Estimated by a model fitted to DFT

[surrogate HSE06 hybrid DFT] diamond cubic Si [Fd-3m], Ba on Si's site next to Sb on Si's site: binding energy of the complex for (Ba(Si)-Sb(Si))⁺ formed from Ba(Si)⁰ + Sb(Si)⁺ (energy released on pairing) = 0.58 eV
[surrogate HSE06 hybrid DFT] baddeleyite-type HfO2, interstitial carbon neighboring niobium at the hafnium position: binding energy of the complex for Fermi energy at the conduction band edge (energy released on pairing) = -0.09 eV
[surrogate HSE06 hybrid DFT] hexagonal BN, interstitial sodium neighboring titanium at the boron position (remark: shallow levels aren't counted): ε(+/0) − Ev = 3.25 eV
[ML-estimated r2SCAN meta-GGA] ZrSiO4 [I41/amd], As migration by the interstitial mechanism, zircon-type, charge -1: migration barrier = 0.65 eV
[ML-HSE06 hybrid DFT] beta-Ga2O3 [C2/m], S on O's site next to interstitial N: binding energy of the complex for (S(O)-N(i))⁺ formed from S(O)⁰ + N(i)⁺ (energy released on pairing) = 0.23 eV
[ML-estimated HSE06 hybrid DFT] monoclinic ZrO2 [P21/c, #14], interstitial nitrogen neighboring calcium at the zirconium position: binding energy of the complex for (Ca(Zr)-N(i))⁻ formed from Ca(Zr)²⁻ + N(i)⁺ (energy released on pairing) = 1.03 eV
[surrogate HSE06 hybrid DFT] tetragonal HfSiO4 [I41/amd, #141], interstitial fluorine neighboring yttrium at the hafnium position: binding energy of the complex for neutral pair from neutral constituents (energy released on pairing) = 1.28 eV
[ML-estimated HSE06 hybrid DFT] α-GaN, interstitial iron neighboring magnesium at the gallium position: binding energy of the complex for (Mg(Ga)-Fe(i))⁺ formed from Mg(Ga)⁻ + Fe(i)²⁺ (energy released on pairing) = 1.46 eV
[surrogate HSE06 hybrid DFT] 4H-SiC, magnesium at the silicon position neighboring boron at the silicon position: binding energy of the complex for Fermi energy at the valence band edge (energy released on pairing) = 0.71 eV
[ML-estimated HSE06 hybrid DFT] cubic In2O3, tungsten at the indium position neighboring tantalum at the indium position: binding energy of the complex for neutral pair from neutral constituents (energy released on pairing) = -0.84 eV
[estimated HSE06 hybrid DFT] low quartz (SiO2), tellurium at the oxygen position neighboring tin at the silicon position: binding energy of the complex for (Sn(Si)-Te(O))⁰ formed from Sn(Si)⁰ + Te(O)⁰ (energy released on pairing) = 0.67 eV
[ML-HSE06 hybrid DFT] cubic Y2O3 [Ia-3], In on Y's site next to a vacancy of O (remark: shallow levels aren't counted): ε(2+/+) − Ev = 3.16 eV
[surrogate HSE06 hybrid DFT] sinoite (Si2N2O), titanium at the silicon position neighboring phosphorus at the nitrogen position (remark: shallow levels aren't counted): ε(-/2-) − Ev = 5.73 eV
[ML-predicted HSE06 hybrid DFT] alpha-Al2O3 [R-3c, #167], vacancy on the aluminum sublattice neighboring tellurium at the oxygen position: binding energy of the complex for (Te(O)-V(Al))²⁺ formed from Te(O)²⁺ + V(Al)⁰ (energy released on pairing) = 6.78 eV
[ML-HSE06 hybrid DFT] cubic C [Fd-3m, #227], interstitial oxygen neighboring a beryllium substitutional (remark: shallow levels aren't counted): ε(0/-) − Ev = 2.61 eV
[estimated HSE06 hybrid DFT] monoclinic InGaZnO4 (indium gallium zinc oxide) [P2/m, #10], calcium at the indium position neighboring boron at the zinc position, ordered alloy: binding energy of the complex for neutral pair from neutral constituents (energy released on pairing) = 3.06 eV
[ML-predicted HSE06 hybrid DFT] zinc-blende GaSb [F-43m], O on Sb's site next to Y on Ga's site: binding energy of the complex for (O(Sb)-Y(Ga))⁰ formed from O(Sb)⁰ + Y(Ga)⁰ (energy released on pairing) = 1.02 eV
[ML-HSE06 hybrid DFT] wurtzite ZnO, tin at the zinc position neighboring gallium at the zinc position: binding energy of the complex for neutral pair from neutral constituents (energy released on pairing) = -0.05 eV
[ML-estimated HSE06 hybrid DFT] α-CaF2, selenium at the fluorine position neighboring sodium at the calcium position: binding energy of the complex for (Na(Ca)-Se(F))⁻ formed from Na(Ca)⁻ + Se(F)⁰ (energy released on pairing) = 0.5 eV
[surrogate HSE06 hybrid DFT] antiferrodistortive SrTiO3, zirconium at the strontium position neighboring iron at the titanium position: binding energy of the complex for (Fe(Ti)-Zr(Sr))³⁺ formed from Fe(Ti)⁺ + Zr(Sr)²⁺ (energy released on pairing) = 0 eV
[ML-HSE06 hybrid DFT] cubic Sc2O3, lanthanum at the scandium position neighboring fluorine at the oxygen position (remark: shallow levels aren't counted): ε(-/3-) − Ev = 5.61 eV
[estimated HSE06 hybrid DFT] wurtzite AlN [P63mc], C on N's site next to Sb on Al's site (remark: shallow levels aren't counted): ε(+/-) − Ev = 4.37 eV